Calculated results with some random noise added

Within approximate r2SCAN, interstitial C with charge 0 in WS2 (space group P63/mmc) (bulk 2H) is found to have a migration energy (within the (0 0 1) plane) of 2.47 eV.
Substitutional F on the O sublattice diffusing with a O vacancy carrying total charge +1 in SiO2 (α-quartz) was studied in approximate HSE06 (remark: r2SCAN's barrier changed by +0.31 eV from the smaller supercell to the larger, so it may not be converged in the cell's size; The r2SCAN search in 72 sites also met a path whose top is at only about 4.1 eV; At the highest saddle the closed shell isn't the lowest electronic state), where its energy barrier for diffusion (excluding formation) (in all three dimensions) equals 5.2 eV.